Machine-learning estimates for real and hypothetical materials:

ML-RPBE run on TiAl12 (Cmmm), (131) surface finished: RPBE adsorption energy of O = -1.71 eV
ML-DFT-HSE06 run on amorphous Te0.65Ge0.29Sb0.06 (remark: a learned potential made the glass) finished: predicted electronic band gap ignoring tail states = 1.19 eV
ML-DFT-r2SCAN run on Sc12IrIn3 (I4/m) finished: predicted VBM–CBM gap = 0.00 eV
ML-DFT-r2SCAN run on CsAg (Pm-3m) finished: B0 = 11.2 GPa
ML-DFT-r2SCAN run on HfWB2 (Pmc21) finished: plasma energy ħω_p = 3.18 eV
ML-r2SCAN+rVV10 run on CsK2Au3B2 (Cm) finished: electron effective mass = 0.46 m_e
ML-HSE06, on the structure from r2SCAN+U run on Sr2CoInO5 (Cmc21) finished: ε∞ = 4.08
ML-r2SCAN+rVV10 run on NbTeS (2L) (remark: this method failed a lab check) finished: ideal work of separation = 0.378 J/m²